Estimates, from a fitted model

Columns: ML-estimated Debye temperature [kelvin]; ML-estimated Young modulus [gigapascals]
Er2 Pd2 Sn1 | 214, 97
Rh1 Sm3 | 153, 40.3
Ge1 K2 Ni1 | 171, 20.5
Ni$_{2}$Pt$_{1.86}$Sn$_{0.14}$ | 307, 213
Ca$_{0.5}$Sr$_{0.5}$Co$_{1.92}$As$_{2}$ | 271, 104
Os$_{0.71}$Ir$_{0.29}$ | 451, 609
Lu1 O14 Rb4 Sm3 Te2 | 371, 132
Ge1 Sr1 Tl1 | 173, 54
Hg1 Tb2 Yb1 | 148, 55
Ag8 Se6 Si1 | 151, 33.9
Ce2CuSn12 | 205, 71
Co5 Gd1 Ru3 Sn6 | 318, 175
Cd$_{1.4}$Fe$_{0.6}$As | 209, 80
NiGe$_{0.984}$Mn$_{0.016}$ | 377, 162
La$_{0.75}$Y$_{0.25}$B$_{5.86}$ | 744, 286
Co$_{1.25}$Ge$_{0.4}$B$_{0.6}$ (space group P2$_{1}$3, no. 198) | 497, 258
Hf$_{0.04}$Zr$_{0.96}$As$_{1.58}$Se$_{0.39}$ | 352, 157
As2 Ge1 W5 | 331, 273
Br6 Cd1 Hf1 | 133, 22.1
Ni2 Sb2 Sr1 | 233, 71
Na2Sn5 | 180, 32.7
EuMg$_{0.29}$Tl$_{1.71}$ | 146, 48.0
Bi2 Fe1 S4 | 209, 49.7
Pd4 Sn9 Y11 | 273, 104